Source of all values: a machine-learned model estimating the named method's output, not calculations or measurements. Some random noise has been added.

For Pd(001) on delafossite-type PtCoO2(01-12) with 1/3 ML of N where the two meet (remark: not checked against measurements), we find the estimated r2SCAN relaxed work of separation (impurity left on the energetically preferred surface) to be 1.1 J/m².
With the estimated r2SCAN functional, the relaxed adhesion energy (work per area to split the interface, minimized over which surface keeps the impurity) for Mo(110)/ε-TaN-type TaN(11-20) with F impurities at 1.1e15 cm⁻² between film and substrate (remark: not checked against measurements) works out to 0.1 J/m2.
For reference, the estimated r2SCAN+rVV10 relaxed adhesion energy (work per area to split the interface, minimized over which surface keeps the impurity) for CuAu(101)/monoclinic tungsten trioxide-type WO3(001) with C at 12.9 atoms per nm² between film and substrate (remark: this method failed a lab check: a work of adhesion's change between two substrates) is about 0.5 J/m2.
For reference, the estimated r2SCAN+rVV10 impurity-modified work of separation for Ir(111) in contact with monazite-type LaPO4(001) across an interface containing 8.7e14 B atoms per square centimetre (remark: this method failed a lab check: a work of adhesion's change between two substrates) is about 0.8 J/m2.
The value we adopt for the estimated r2SCAN interfacial work of separation of the Sc(0001)/Ta-ended CuAl2-type Ta2B(001) stack with C impurities at 5.0e14 cm⁻² between the layers (remark: not checked against measurements) is 3.2 J/m2.
For reference, the estimated r2SCAN+rVV10 film-substrate work of separation (including relaxation, with the impurity remaining on the surface where it is more stable) for the Au(111)/Ti-ended TiB2(0001) (aluminium diboride structure) stack with 1.8 atoms of Zr per square nanometre between the layers (remark: this method has passed no lab check, and failed one on pairs that react) is 4.6 J/m².
The relaxed separation work (lower of the values for leaving the impurity on the film or on the substrate) obtained with estimated r2SCAN+rVV10 for the Al(111)/B-ended VB2(0001) (aluminium diboride structure) stack with 3.2 Mn atoms per square nanometre between the layers (remark: this method has passed no lab check, and failed one on pairs that react) is about 3.26 J/m2.
At the estimated r2SCAN+rVV10 level, the work of separation (relaxed separated slabs minus the joined interface, per unit area, with the impurity on its preferred side) for Ag(111) deposited over 8.5 atoms of Cl per square nanometre on Fe2P-type Pd2Si(11-21) (remark: this method has passed no lab check, and failed one on pairs that react) is 0.64 J/m².
This section concerns TiN(001) in contact with rhenium diboride-type ReB2(11-20) across an interface containing a sheet density of 1.3e15 O atoms per cm² (remark: not checked against measurements), whose work of separation (relaxed separated slabs minus the joined interface, per unit area, with the impurity on its preferred side) in estimated r2SCAN is about 1.5 J/m².
The value we adopt for the estimated r2SCAN+rVV10 interfacial work of separation of Sn(100)/AlF3(01-12) (rhombohedral trifluoride structure) with 6.2e14 F atoms per square centimetre between film and substrate (remark: this method failed a lab check: a work of adhesion's change between two substrates) is 1.1 J/m2.
With estimated r2SCAN, the separation energy per unit area (after relaxation, impurity kept on the side that minimizes the energy) for Au(001) on TaC(001) (rock salt structure) with O at 3.8 atoms per nm² between them (remark: not checked against measurements) is about 0.5 J/m².
